BaSrTi2O6 (110) [perovskite (100)] on a KrF2 (112) substrate by ML-r2SCAN+rVV10 with HSE06 band edges → Ev(BaSrTi2O6) - Ev(KrF2) 1.73 eV
P42/nmc ZrO2(100) on P42/mnm MgSb2O6(100) by ML-r2SCAN+rVV10 with HSE06 band edges → Ev(ZrO2) - Ev(MgSb2O6) 0.72 eV
MgGeO3 (110) on a Rb2O (111) substrate by ML-r2SCAN+rVV10 with HSE06 band edges → Ev(MgGeO3) - Ev(Rb2O) -4.05 eV
F-43m CdS(110) on P63mc ZnO(11-20) by ML-r2SCAN+rVV10 with HSE06 band edges → Ev(CdS) - Ev(ZnO) 0.62 eV
Ag2O3 (010) on an AgAlS2 (101) substrate by ML-r2SCAN+rVV10 with HSE06 band edges → Ev(Ag2O3) - Ev(AgAlS2) -0.75 eV
PtO2 (010) on an InAs (110) substrate by ML-r2SCAN+rVV10 with HSE06 band edges → Ev(PtO2) - Ev(InAs) -0.62 eV
F-43m InP(110) on R-3m CaCN2(11-20), fit 2 by ML-r2SCAN+rVV10 with HSE06 band edges → Ev(InP) - Ev(CaCN2) 1.24 eV
SnO2 (100) on a CeO2 (110) substrate, coincidence cell 2 by ML-r2SCAN+rVV10 with HSE06 band edges → Ev(SnO2) - Ev(CeO2) -0.89 eV
MoO3 (100) on a t-ZrO2 (001) substrate by ML-r2SCAN+rVV10 with HSE06 band edges → Ev(MoO3) - Ev(ZrO2) -1.16 eV
LaN (100) on a SnS (100) substrate by ML-r2SCAN+rVV10 with HSE06 band edges → Ev(LaN) - Ev(SnS) -0.29 eV
C2/m In2Si2O7(110) on P3121 AlPO4(10-10) by ML-r2SCAN+rVV10 with HSE06 band edges → Ev(In2Si2O7) - Ev(AlPO4) 1.61 eV
SrS (100) on an AlN (10-10) substrate by ML-r2SCAN+rVV10 with HSE06 band edges → Ev(SrS) - Ev(AlN) 0.38 eV
Pa-3 MgSe2(110) on F-43m CdSe(110), fit 3 by ML-r2SCAN+rVV10 with HSE06 band edges → Ev(MgSe2) - Ev(CdSe) 0.08 eV
InGaN2 (110) [wurtzite (10-10)] on an AlInN2 (010) [wurtzite (10-10)] substrate, coincidence cell 3 by ML-r2SCAN+rVV10 with HSE06 band edges → Ev(InGaN2) - Ev(AlInN2) 0.27 eV
Bi2Se3O10 (100) on a BaSnO3 (110) substrate by ML-r2SCAN+rVV10 with HSE06 band edges → Ev(Bi2Se3O10) - Ev(BaSnO3) -0.17 eV
LaOS (110) on a HfO2 (011) (Pbca) substrate by ML-r2SCAN+rVV10 with HSE06 band edges → Ev(LaOS) - Ev(HfO2) 3.07 eV
Cmme Pb2OClF(111) on I4/mmm Ca4P2O(101) by ML-r2SCAN+rVV10 with HSE06 band edges → Ev(Pb2OClF) - Ev(Ca4P2O) -2.31 eV
LaInO3 (001) on a Cu2CdSnS4 (001) substrate by ML-r2SCAN+rVV10 with HSE06 band edges → Ev(LaInO3) - Ev(Cu2CdSnS4) -1.63 eV
Dy2O2Te (101) on a Ta3N5 (110) substrate by ML-r2SCAN+rVV10 with HSE06 band edges (remark: 4f levels left out) → Ev(Dy2O2Te) - Ev(Ta3N5) 1.22 eV
Ge4As2Te7 (0001) on a CaIn2P2 (0001) substrate by ML-r2SCAN+rVV10 with HSE06 band edges → Ev(Ge4As2Te7) - Ev(CaIn2P2) 0.04 eV
ZnSiAs2 (101) on a Rb2PtS2 (001) substrate by ML-r2SCAN+rVV10 with HSE06 band edges → Ev(ZnSiAs2) - Ev(Rb2PtS2) -0.58 eV
Ibam SiSe2(110) on I4/mmm Ca2ZnN2(001) by ML-r2SCAN+rVV10 with HSE06 band edges → Ev(SiSe2) - Ev(Ca2ZnN2) -2.37 eV
PbS (111) on a Ge4As2Te7 (0001) substrate by ML-r2SCAN+rVV10 with HSE06 band edges → Ev(PbS) - Ev(Ge4As2Te7) 0.21 eV
I-42d ZnSiAs2(100) on Pmn21 Te2SO7(110), fit 3 by ML-r2SCAN+rVV10 with HSE06 band edges → Ev(ZnSiAs2) - Ev(Te2SO7) 2.43 eV